Machine-learning estimates, not calculations

## hexagonal La2O3, Mg in place of one La atom next to Ta replacing a La atom
ML-predicted HSE06 results
remark: shallow levels aren't counted
transition level above valence band (-1/-3): 5.11 eV